These calculated values have been blurred a little, so none is exact

Crystal; Symmetry; System; Method; Remark; Binding energy (positive if they attract) (Fermi level at the host's own trapped hole's level) [eV]
monoclinic HfO2; #14; complex formed by a Mg dopant on a Hf site and a Ti dopant on a Hf site; approximate hybrid DFT (HSE06); the host may rearrange around Mg_Hf(+2); -0.16